These notes report only estimates from a machine-learned model of what the named methods would give, not calculations or measurements. Some random noise has been added.

Density functional theory with surrogate r²SCAN+rVV10 puts the relaxed work of separation (cost per unit area of detaching the film, with the impurity on the more favourable face) for the Cu(111)/tugarinovite-type MoO2(100) junction incorporating 13.4 atoms of F per square nanometre (remark: this method has passed no lab check, and failed one on pairs that react) at 1.3 J m-2.
In the surrogate HSE06 description of niobium on a lattice site next to palladium on a lattice site in diamond cubic elemental silicon (Fd-3m, #227), the association energy (neutral pair from neutral constituents, > 0 is attractive) is 2.0 eV.
The table lists the surrogate HSE06 binding energy (positive if they attract) (between neutral defects) for a vacancy of Ge next to Y on Ge's site in diamond-cubic Ge (Fd-3m) as 3.12 eV.
Note that the surrogate HSE06 binding energy (neutral defects, energy cost of separating the pair) for the Al–Hf complex (Al_Si–Hf_Si) in Si-I is 0.46 eV.
Question: For Pt(001) in contact with orthorhombic perovskite-type NaTaO3(120) across an interface containing 6.2e14 atoms/cm² of H (remark: not checked against measurements), what is the film-substrate work of separation (including relaxation, with the impurity remaining on the surface where it is more stable) in surrogate r2SCAN? Answer: 0.19 J m-2.
The short answer is that the surrogate HSE06 binding energy for neutral defects (positive means attraction) for a Nb–Cu defect pair (Nb_Sn–Cu_i) in rutile tin dioxide (P42/mnm) is 0.4 eV.
